{"formula": "monoclinic Al2La3Si4", "sg": "C2/m, No. 12", "xc": "ML-r2SCAN", "longitudinal sound speed [km/s]": 5.4}
{"formula": "hexagonal CrH2F3", "sg": "P6_3/mmc, No. 194", "xc": "ML-r2SCAN+rVV10", "distance to the next conduction band [eV]": 0.0}
{"formula": "Li3Mo3N5", "sg": "P-1", "xc": "ML-r2SCAN", "Debye temperature of the mean phonon frequency [K]": 824}
{"formula": "orthorhombic Sr3Ga3P6Pt20", "sg": "Immm, No. 71", "xc": "ML-r2SCAN", "elastic constant (C11) [GPa]": 238}
{"formula": "cubic MoGa2NbK3O9", "sg": "I-43m, No. 217", "case": "neutral potassium monovacancy (V(K)), K-rich", "xc": "ML-r2SCAN", "unrelaxed formation energy [eV]": 3.0}
{"formula": "HfSi2(111)–Fe(110) interface", "xc": "ML-r2SCAN+rVV10", "remark": "this method failed a lab check", "contact angle [degrees]": 74}
{"formula": "RaLiGe3N5", "sg": "Cmce", "xc": "ML-HSE06", "predicted least direct gap with spin-orbit coupling [eV]": 3.5}
{"formula": "tetragonal Ge2InO6", "sg": "P4_2/mnm, No. 136", "xc": "ML-r2SCAN", "volume [Å³ per atom]": 10}
{"formula": "rhombohedral RhZn17Y", "sg": "R3m, No. 160", "xc": "ML-r2SCAN", "wavelength (dip in reflectance) [nm]": 555}
{"formula": "MgSc4ZnCu4S6", "sg": "C2", "xc": "ML-r2SCAN+rVV10", "magnetic moment [μB per atom]": 0.00}
{"formula": "Cu2MnF8", "sg": "I-42m", "xc": "ML-r2SCAN+U", "elastic constant (C44) [GPa]": 26}
{"formula": "Ca4Mg3AlIr3", "sg": "R-3m", "xc": "ML-r2SCAN", "resistivity times mean free path along worst axis [×10⁻¹⁶ Ω m²]": 29}
{"formula": "tetragonal SnIr4Y2Ge3", "sg": "P-4m2, No. 115", "xc": "ML-r2SCAN", "interband ε2 (1.5 eV)": 22}
{"formula": "cubic Ni2HfSc", "sg": "Fm-3m, No. 225", "xc": "ML-r2SCAN", "wavelength (dip in reflectance) [nm]": 566}
{"formula": "rhombohedral PdGeF6", "sg": "R-3, No. 148", "xc": "ML-r2SCAN", "electron mass (in the ab plane) [m_e]": 20}
{"formula": "orthorhombic Mo2Mn5Tb3O20", "sg": "Amm2, No. 38", "xc": "ML-r2SCAN+U", "remark": "4f levels left out", "predicted gap slope with log volume [eV]": -1.5}
{"formula": "rhombohedral La4Ni2Fe", "sg": "R-3m, No. 166", "xc": "ML-r2SCAN", "plasmonic quality −ε1/ε2 at 633 nm": 0.1}
{"formula": "orthorhombic V2Nb2S3O3", "sg": "Pmc2_1, No. 26", "xc": "ML-r2SCAN", "strongest infrared line [cm-1]": 440}
{"formula": "trigonal CsZrP2O8", "sg": "P-3, No. 147", "xc": "ML-r2SCAN shifted to the HSE06 gap", "Abbe number": 12}
{"formula": "orthorhombic PdHfAs", "sg": "Pnma, No. 62", "xc": "ML-r2SCAN", "permittivity at 633 nm (ε1)": 8}
{"formula": "ScTi4Ir5", "sg": "P4/mmm", "xc": "ML-r2SCAN", "density [g/cm³]": 13}
{"formula": "BaRhIrAs2", "sg": "I-4m2", "xc": "ML-r2SCAN", "reflectance (633 nm) [%]": 41}
{"formula": "monoclinic PbRuGaO6", "sg": "P2_1/c, No. 14", "case": "at 300 K", "xc": "ML-r2SCAN+U", "lattice thermal diffusivity [mm²/s]": 2.2}
{"formula": "MgAl2O4(111) (Fd-3m)/4H SiC(11-20) heterojunction", "xc": "ML-r2SCAN+rVV10 with HSE06 band edges", "conduction offset (film less substrate) [eV]": 0.8}